{"compound": "monoclinic AmCo6InO12", "space_group": "P2/m, #10", "method": "ML-r2SCAN meta-GGA", "compression modulus [GPa]": 208}
{"compound": "hexagonal Al2Li3Mg3P5", "space_group": "P6_3, #173", "method": "ML-r2SCAN+rVV10, without spin-orbit coupling, over all directions", "CBM effective mass [m_0]": 0.52}
{"compound": "tetragonal SrS2(001) grown on cubic InP(100)", "method": "ML-r2SCAN+rVV10 with HSE06 band edges", "valence band offset of SrS2 with respect to InP [eV]": 0.44}
{"compound": "hexagonal Ag3BaTi2 (11-20) surface", "space_group": "P6/mmm, #191", "method": "ML-r2SCAN+rVV10", "work function [eV]": 3.37}
{"compound": "tetragonal AgLi5Sb2", "space_group": "P-4m2, #115", "method": "ML-HSE06 hybrid DFT", "predicted energy gap [eV]": 1.04}
{"compound": "LaInO3/KTaO3 on Ba0.5Sr0.5Hf0.25Sn0.75O3(001)", "method": "an ML model of a dielectric-dependent hybrid+SOC", "remark": "this method failed a lab check", "conduction band offset of KTaO3 with respect to LaInO3 [eV]": -1.31}
{"compound": "amorphous Ga14Te86", "method": "ML-HSE06 hybrid DFT", "remark": "a learned potential made the glass", "predicted band gap excluding tail states [eV]": 1.18}
{"compound": "orthorhombic In12NiSc8Zn3", "space_group": "Fmmm, #69", "method": "ML-r2SCAN meta-GGA", "shear elastic modulus [GPa]": 41.5}
{"compound": "orthorhombic BiO5SrTa (001) surface", "space_group": "Pbca, #61", "method": "ML-r2SCAN meta-GGA", "E_vac − E_VBM [eV]": 5.55}
{"compound": "TmCo2SiC", "space_group": "Cmcm", "method": "ML-DFT (PBEsol)", "electron-phonon resistivity at 300 K [uOhm cm]": 31.5}
{"compound": "monoclinic Cs3Fe2GaTe5", "space_group": "C2/m, #12", "system": "Ga_i diffusion, ion charge: 1, path: the easiest", "method": "ML-HSE06 on a learned potential's paths", "diffusion energy barrier [eV]": 0.52}
{"compound": "MnOS", "space_group": "P4/nmm", "method": "ML-r2SCAN meta-GGA", "static dielectric constant": 20.7}
{"compound": "amorphous Zr36Ti32Ta32 oxide", "method": "ML-r2SCAN with HSE06's shift", "remark": "a learned potential made the glass; this method failed a lab check", "predicted optical band gap (Tauc) [eV]": 4.35}
{"compound": "a-Si-B-O-N (cation ratio Si:B = 57:43, N/(N+O) = 0.18)", "method": "ML-r2SCAN+rVV10", "remark": "a learned potential made the glass", "mass density (ρ) [g/cc]": 2.15}
{"compound": "Cu(001) on Si-ended Ti3SiC2(0001)", "method": "ML-r2SCAN+rVV10", "remark": "this method failed a lab check", "work of separation W_sep [J/m^2]": 3.53}
{"compound": "orthorhombic BaC2S6", "space_group": "Cmce, #64", "system": "antimony-for-sulfur substitution", "method": "ML-r2SCAN with HSE06 band edges", "remark": "further charges may be stable", "(+/0) thermodynamic transition level above the valence band edge [eV]": 1.11}